1. BiPbCs (#19), C atom occupying a Cs lattice site: ML-r2SCAN with HSE06 band edges (remark: further charges may be stable) (0/-1) level relative to the valence band maximum 0.53 eV
2. Cr3Be2MgK3CsBr16 (#5): ML-r2SCAN+rVV10 modulus of elasticity in shear 8.7 GPa
3. amorphous SiO2/HfO2 with a mixed-oxide dipole layer (50% Al, 50% Hg): ML-r2SCAN meta-GGA (remark: a learned potential made the glass; this method failed a lab check; the HfO2 is largely crystalline) Vth change -0.457 V
4. Mg5Na2B4N8 (#15): ML-r2SCAN meta-GGA bulk elastic modulus 74 GPa
5. diamond (carbon), Mg on a lattice site: ML-HSE06 hybrid DFT (remark: further charges may be stable) (0/-1) level relative to the valence band maximum 2.02 eV
6. calcium stannate (CaSnO3) (#63): ML-r2SCAN meta-GGA electron band mass 0.35 m0
7. ScGaHfO5 (Pbcn): ML-HSE06 hybrid DFT estimated band gap E_g 5.92 eV
8. amorphous K16S80Se4: ML-r2SCAN meta-GGA (remark: a learned potential made the glass) static relative permittivity 6.54
9. Zr3CoRe3B12 (P4/mmm): ML-r2SCAN meta-GGA modulus of elasticity in shear 201 GPa
10. Ru2BaO4 (#61): ML-r2SCAN+U heat of formation -1.63 eV atom⁻¹
11. PrOCl(001) [P4/nmm]/La2Hf2O7(110) [Fd-3m] interface: ML-r2SCAN+rVV10 (remark: this method failed a lab check) interface separation energy 0.46 J m-2
12. interface between ScGa and BeTe(110): ML-r2SCAN with HSE06 band edges (remark: this method failed a lab check) φ_Bn 1.32 eV
13. Al3TlCs2F12 (#166): ML-HSE06 hybrid DFT estimated band gap E_g 6.80 eV
14. Sn16SeS31 (R3m), (11-20) surface: an ML model of the study of adsorption in HSE06+D4 (starting from r2SCAN+rVV10's structures) HSE06+D4 adsorption energy of sulfur 0.04 eV
15. CuPbGe2O6 (#61): ML-HSE06 hybrid DFT clamped-ion dielectric permittivity ε(∞) 3.74
16. 1L α-In2Se3 (tetrahedral In down) contacted by NbSe2: ML-r2SCAN+rVV10 with HSE06 band edges (remark: this method failed a lab check) φ_Bn 1.34 eV